ML estimates for known or invented materials.

Task: estimate the ML-r²SCAN+rVV10 with HSE06 band edges result for monolayer InSe on TiN(110) (remark: this method failed a lab check).
Answer: electron injection barrier 0.64 eV

Task: estimate the ML-DFT (r2SCAN) result for LuSe2F (space group C2/m) (at 300 K).
Answer: lattice thermal conductivity κ_pure of isotopically pure material 2.49 W/mK

Task: estimate the ML-hybrid DFT (HSE06) result for C4H4N4I2 (space group P21/c).
Answer: estimated band gap Eg 3.40 eV

Task: estimate the ML-DFT (r2SCAN) result for the (001) facet of Ti3AuN (space group Cmcm).
Answer: surface energy per unit area 2.18 J m⁻²

Q: What does ML-DFT (r2SCAN) give for the (0001) facet of Zr10GeSb6 (space group P-31m)?
A: The surface energy per unit area is 1.34 J m⁻².

Task: estimate the ML-r²SCAN with HSE06 band edges result for a N_O center in Sr2Al2O5 (space group Ima2) (remark: further charges may be stable).
Answer: (0/−) charge transition level above the VBM 1.93 eV

Task: estimate the ML-r²SCAN with HSE06 band edges result for a V_Ti center in SrTi2O5 (space group C2/m) (in the growth environment that most promotes this defect) (remark: further charges may be stable).
Answer: defect formation enthalpy with the Fermi energy at midgap 3.49 eV

Task: estimate the ML-DFT (r2SCAN) result for the (110) facet of PuAg3Pt11Au18 (space group I4/mmm).
Answer: surface energy per unit area 1.24 J m⁻²